Properties predicted by machine learning for possibly hypothetical materials (not simulated directly).

the a-SiO2/a-HfO2 heterostructure with a ternary oxide interlayer of 50 cation% Ba and 50 cation% Sc at a cation sheet density of 10.9×10¹⁴ cm⁻² was studied in ML-r2SCAN (remark: a learned potential made the glass; this method failed a lab check; the HfO2 is largely crystalline), where its threshold shift equals -0.869 V.

Within ML-r²SCAN, from the Fermi surface, tetragonal Ga18Zn2YbBa4 in P-4m2 is found to have a mean plasma frequency of 3.70 eV.

tetragonal AuCdCuSiSe4 in I-4 was studied in ML-r2SCAN (remark: without LO-TO splitting), where its top optical phonon equals 397 cm⁻¹.

Within ML-r²SCAN+rVV10, monoclinic Cu2SiS3(010)/monoclinic As2Se3(010) (remark: this method failed a lab check) is found to have a work of separation of 0.29 J/m².

rhombohedral Ni12IrSn6 in R-3 was studied in ML-r2SCAN, where its plasma frequency equals 2.70 eV.

Within ML-r2SCAN, tetragonal MnNdSbO in P4/nmm (remark: without LO-TO splitting) is found to have a top optical phonon of 424 cm⁻¹.

Within ML-r2SCAN, trigonal ScGdO2Te in P-3m1 is found to have a bulk modulus of 111 GPa.

HfN on H-terminated diamond(001) was studied in ML-r2SCAN, where its interface energy equals 1.59 J/m².